Calculated results with some random noise added

## Sc2O3 (Ia-3), H(i)^-1, bixbyite
approximate HSE06 results
activation energy for migration (in all three dimensions): 1.58 eV

## Ag (Fm-3m), Pt migration by the vacancy mechanism, fcc, on Ag's site, paired with a vacancy of Ag
approximate r2SCAN results
activation energy for migration (in all three dimensions): 1.44 eV

## Al2O3, +2 state of the Zr interstitial, θ-phase
approximate r2SCAN results
migration enthalpy (along [0 0 1]): 1.8 eV

## wurtzite BeO, interstitially diffusing Cl in charge state +1
approximate r2SCAN results
activation energy for migration (within the (0 0 1) plane): 2.13 eV

## ZrSiO4 (I41/amd), Ga migration by the interstitial mechanism, zircon-type, charge +1
approximate HSE06 results
migration barrier (along [0 0 1]): 0.14 eV

## YOF (R-3m), interstitially diffusing Zr with charge +4, rhombohedral
approximate r2SCAN results
remark: In r2SCAN the search met a form with two or more host atoms on other elements' sites, 3.4 eV under the path's top; The lowest form's or the saddle's largest moves, in the smaller cell and then in HSE06, add up to over 0.8 Å, so HSE06's value is less sure
migration barrier (within the (0 0 1) plane): 3.9 eV

## CaF2, interstitially diffusing S, q = +2, fluorite-type
approximate r2SCAN results
rate-limiting migration barrier (in all three dimensions): 0.59 eV

## monoclinic HfO2, interstitial Ar carrying total charge 0
approximate r2SCAN results
migration energy (within the (1 0 0) plane): 2.34 eV

## ZnSe, interstitial Ga in charge state +1, zinc-blende
approximate r2SCAN results
activation energy for migration (in all three dimensions): 0.7 eV

## SiC, As_Si with a neighbouring V_Si in the 0 charge state, 3C, unpaired electrons: 1
approximate HSE06 results
migration barrier (in all three dimensions): 4.96 eV

## CdTe (F-43m), antimony migration by the interstitial mechanism, zinc-blende, charge +3
approximate r2SCAN results
migration enthalpy (in all three dimensions): 0.66 eV

## HfSiO4 (I41/amd), Sn in interstitial configuration [0], zircon-type
approximate r2SCAN results
remark: The lowest form's or the saddle's largest moves, in the smaller cell and then in HSE06, add up to over 0.8 Å, so HSE06's value is less sure
migration barrier (along [0 0 1]): 0.28 eV